Estimates, from a fitted model

Columns: ML-estimated static dielectric constant; ML-estimated melting point [K]
Ba1.84Sr0.16HoTaCe0.018O6.04 = 33.1, 2800
Zr0.25Hf0.25Si0.01Ti0.25Sn0.24O2 = 26.4, 2000
Ba2NiGe2O7 = 9.0, 1900
Cs2BaTa2S7 = 32.8, 1300
HoTiSbO6 = 18.9, 2000
Ti3SnO8 = 47.2, 1900
Ba3V0.02Ta1.98ZnO9 = 31.5, 2100
Y0.99La0.01As0.994V0.006O4 = 9.4, 1900
AgTa0.17As0.83O3 = 12.7, 970
NaGaS2 = 9.0, 1200
In2S12Mo3 = 9.1, 930
ZnTe0.85Se0.15 = 10.0, 1500
MgZr(GeO3)3 = 9.4, 1800
rubidium copper trifluoride = 7.0, 1100
BaDyCl5 = 8.6, 1000
KDy(RuO3)2 = 23.2, 1600
La2MnCuO6 = 23.5, 1900
SrYPO (No. 186) = 17.0, 2100
Cd0.8Zn0.2As2 = 16.5, 910
Ba2TbNbCe0.0175Zr0.0005O6.036 = 41.3, 2700
Co0.8Dy1.2O3 = 15.8, 2100
Mg1.8Nb0.1Fe0.22Ru0.9O4 = 12.4, 1700
Ca2In2O2Se3 = 14.0, 1400
gallium monoiodide = 20.2, 590
K2CaV4O12 = 8.7, 1200
barium pyrosulfate = 7.6, 780
LiPr(MoO4)2 = 11.3, 1400
YHg4B3O10 = 11.0, 1100
YbTiNbO6 = 27.2, 2200
BaNb6CuAs2O22 = 21.5, 1500
PbSn0.7Ti0.3O3 = 328, 1400
Cd2C = 18.6, 960